Estimates for ideal, clean interfaces

NdHg(111) [Pm-3m]/PdCoO2(0001) [R-3m]; surrogate r2SCAN+rVV10; separation work: 4.04 J m-2
VNi3(101) [I4/mmm]/CaIr2P2(10-10) [P3_221]; surrogate r2SCAN+rVV10 (remark: this method failed a lab check: work of separation); separation work: 3.41 J m-2
LaGa2(0001) [P6/mmm]/SrCuAs(0001) [P6_3/mmc]; surrogate r2SCAN+rVV10 (remark: this method failed a lab check: work of separation); separation work: 1.23 J m-2
InSiTe3(0001) [P-31m]/MgCl2(0001) [P-3m1]; surrogate r2SCAN+rVV10; separation work: 0.17 J m-2
NiTe2(0001) [P-3m1]/NaF(100) [Fm-3m]; surrogate r2SCAN+rVV10 (remark: this method failed a lab check: work of separation); separation work: 0.22 J m-2
P6422 TaSi2(0001) on Pnma BaCu2Se2(001); surrogate r2SCAN+rVV10 (remark: this method failed a lab check: work of separation); separation work: 2.26 J m-2
P-6m2 LiPd(10-11) on I4/mmm TiAl3(001); surrogate r2SCAN+rVV10; separation work: 3.17 J m-2
LaInO3(100) [Pnma]/LaLuO3(100) [Pnma]; surrogate r2SCAN+rVV10; separation work: 2.75 J m-2